Surrogate-model predictions

Within estimated r2SCAN, the +2 state of Ta(i) in bixbyite Sc2O3 is found to have a rate-limiting migration barrier of 2.24 eV.
Sb on C's site next to interstitial vanadium (V, which isn't a vacancy) in 4H-SiC (P63mc) was studied in ML-estimated HSE06 (remark: shallow levels aren't counted), where its Ec − ε(3+/2+) equals 2.23 eV.
The 1NN complex of interstitial Fe with a single Cl interstitial in silicon was studied in surrogate HSE06, where its binding energy of the neutral pair equals 0.7 eV.
Within surrogate HSE06, the nearest-neighbour pair of O at an interstitial site and P occupying one La site in A-La2O3 is found to have a binding energy (positive if they attract) (between neutral defects) of 4.38 eV.
Within estimated r2SCAN, interstitial Sb atoms in charge state -1 in C (Fd-3m) (diamond-cubic) is found to have a hopping barrier for long-range diffusion of 5.9 eV.
Within estimated HSE06, a vacant B site in the first coordination shell of an extra F atom between lattice sites in BN (F-43m) is found to have a binding energy of the neutral pair of 4.33 eV.
Ti on the Hf site beside substitutional P on the O sublattice in monoclinic HfO2 (P21/c) was studied in ML-predicted HSE06 (remark: shallow levels aren't counted), where its ε(+5/+3) referenced to the valence band edge equals 1.83 eV.
Within ML-estimated HSE06, a nearest-neighbor pair of a Li_Al substitution and a Fe_Al substitution in alpha-Al2O3 (R-3c) (remark: shallow levels aren't counted) is found to have a CBM-referenced depth of ε(+3/+2) of 8.03 eV.
The O_N-Mn_i complex in orthorhombic Si2N2O was studied in ML-HSE06 (remark: shallow levels aren't counted), where its transition level for +1/0 relative to the VBM equals 3.48 eV.
The N_P-V_In complex in zinc-blende InP was studied in estimated HSE06 (remark: shallow levels aren't counted), where its transition level above valence band (-2/-3) equals 0.99 eV.
Within surrogate HSE06, the Br_N-Zn_Ga complex in wurtzite GaN (P63mc) is found to have a reaction energy gain for Br_N(+2) + Zn_Ga(-1) → Br_N–Zn_Ga(+1) of 1.53 eV.
A complex of P at an O site and W substituting for Hf in HfZrO4 (Pc) (an ordered alloy) was studied in ML-predicted HSE06, where its defect-pair binding energy for P_O(-1) + W_Hf(-3) → P_O–W_Hf(-4) equals 0.38 eV.